Surrogate-model predictions for possibly hypothetical materials (not first-principles results).

With ML-r²SCAN shifted to the HSE06 gap + SOC, we obtain for Cd$_{2}$Ca$_{2}$BiSbTe in C2/c, no. 15 an index of refraction at 589 nm of 4.31.
Calculations on C$_{11}$H$_{12}$BrNO$_{3}$ in P$\bar{1}$, no. 2 with ML-r²SCAN+rVV10 shifted to the HSE06 gap yield an index of refraction at 589 nm of 1.83.
With ML-r²SCAN+rVV10 shifted to the HSE06 gap, we obtain for KPtF$_{3}$ in C2/m, no. 12 an index of refraction at 589 nm of 1.73.
Calculations on Ba3Hf2MoO9 in C2/m with ML-r²SCAN+U shifted to the HSE06 gap yield an index of refraction at 589 nm of 2.24.